Approximate values from a learned model (not simulated directly)

Compound	Symmetry	Functional	Interband ε2 at 0.5 eV
V2MoK	P4/nmm	ML-DFT-r2SCAN	42
LaTiZn4Ge2PtRh4	R-3m	ML-DFT-r2SCAN	54
hexagonal YLaPt2P2	P63/mmc, No. 194	ML-DFT-r2SCAN	22
GdCr6Co5P7	Pmn21	ML-DFT-r2SCAN	42
orthorhombic Ca8SnN2	Immm, No. 71	ML-r2SCAN+rVV10	22
NdCoSi3	I4mm	ML-DFT-r2SCAN	33
orthorhombic Pt3ZnB	Cmcm, No. 63	ML-DFT-r2SCAN	39
cubic LaSc5ZnSn3	Fm-3m, No. 225	ML-DFT-r2SCAN	43
tetragonal InZn4Fe4	I4/mmm, No. 139	ML-DFT-r2SCAN	57
rhombohedral LaScAu4Al2	R-3m, No. 166	ML-DFT-r2SCAN	69
tetragonal Sc4Al2Cu2Si8Ge	P4mm, No. 99	ML-DFT-r2SCAN	66
tetragonal HfPt6Zn	P4/mmm, No. 123	ML-DFT-r2SCAN	28
tetragonal Ge5Zn3	P4/mmm, No. 123	ML-DFT-r2SCAN	71
orthorhombic SrLaSn4	Imm2, No. 44	ML-DFT-r2SCAN	52
orthorhombic ZrTi3Ag3Pt8	Pnma, No. 62	ML-DFT-r2SCAN	53
tetragonal Ac6Ge3N2	I4/mmm, No. 139	ML-DFT-r2SCAN	13